Rough figures, taken from calculations and perturbed at random.

As for indium in cobalt at 800 K, the free energy of solute segregation to grain boundaries with approximate DFT (r2SCAN) comes out at about -0.5 eV.
For the V_{N}–S_{N} complex in w-AlN, the approximate PBE0 complex binding energy ((S_{N}-V_{N})⁻¹ formed from S_{N}⁰ + V_{N}⁻¹, positive = bound) is 1.71 eV.
For the F_{i}–Y_{Ca} complex in fluorite CaF2 (remark: the host may rearrange around Y_Ca–F_i(-1); the host may rearrange around Y_Ca–F_i(-2)), the (-1/-2) double acceptor level below the conduction band expected from approximate hybrid DFT (HSE06) is 0.7 eV.
In approximate PBE0, the complex binding energy ((P_{Si}-Y_{Zr})⁰ formed from P_{Si}⁺¹ + Y_{Zr}⁻¹, positive = bound) associated with P on Si's site next to Y on Zr's site in ZrSiO4 (I41/amd) is 0.25 eV.
For H_i at the In0.25Ga0.75As/GaAs(001) heterointerface (at a coverage of 1.56 × 10¹⁴ atoms cm⁻²), the approximate hybrid DFT (HSE06) change in band lineup (In0.25Ga0.75As minus GaAs) is 0.0 eV.
We consider the O_{F}–Na_{Ca} complex in α-CaF2, for which the approximate DFT (r2SCAN) (-1/-2) double acceptor level above the valence band is 4.37 eV.
With exchange and correlation described by approximate DFT (r2SCAN), the E_mig for 3D diffusion for Al migration by the interstitial mechanism in SiGe (F-43m, ordered zinc-blende, charge +1) (remark: At the highest saddle the closed shell isn't the lowest electronic state; If the spin changes on the way, to 2 unpaired electrons, the barrier in r2SCAN could be as low as 1.22 eV) is 1.45 eV.
The approximate hybrid DFT (HSE06) number for the complex binding energy (E_F = E_v + E_g/2, positive = bound) of the Hf_{Si}–Ga_{Si} complex in α-quartz O2Si (remark: Ga_Si–Hf_Si(-1) is lower with its parts further apart) is about 0.1 eV.
